Estimated by a model fitted to DFT

estimated r2SCAN+rVV10 run on Ru (0001)/CaCO3 (10-14) stack (remark: this method failed a lab check: work of separation) finished: separation work = 0.8 J/m2
estimated r2SCAN+rVV10 run on V3Sn (100)/LaMg (100) stack finished: separation work = 2.33 J/m2
estimated r2SCAN+rVV10 run on TiH2 (101)/ZnF2 (100) stack (remark: this method failed a lab check: work of separation) finished: separation work = 1.17 J/m2
estimated r2SCAN+rVV10 run on Fm-3m Pt(100) on I4/mcm Mo5Si3(110) finished: separation work = 5.19 J/m2
estimated r2SCAN+rVV10 run on Ag (110)/BaTe2 (112) stack (remark: this method failed a lab check: work of separation) finished: separation work = 1.01 J/m2
estimated r2SCAN+rVV10 run on YGa2 (0001)/AgAlTe2 (110) stack (remark: this method failed a lab check: work of separation) finished: separation work = 1.81 J/m2
estimated r2SCAN+rVV10 run on Ta2Ni (110)/FeNi3 (111) stack finished: separation work = 5.3 J/m2
estimated r2SCAN+rVV10 run on Bi (0001)/Nb (110) stack finished: separation work = 1.47 J/m2
estimated r2SCAN+rVV10 run on ScGe (001)/Cu3PSe4 (010) stack (remark: this method failed a lab check: work of separation) finished: separation work = 1.49 J/m2
estimated r2SCAN+rVV10 run on MoN (11-20)/ScF3 (110) stack (remark: this method failed a lab check: work of separation) finished: separation work = 1.17 J/m2
estimated r2SCAN+rVV10 run on Cr2AlC (0001)/BaCu2O2 (100) stack (remark: this method failed a lab check: work of separation) finished: separation work = 1.87 J/m2
estimated r2SCAN+rVV10 run on Cu (001) coating on graphite-type C (0001) (remark: this method failed its lab check) finished: ideal work of separation (W_sep) = 0.46 J/m2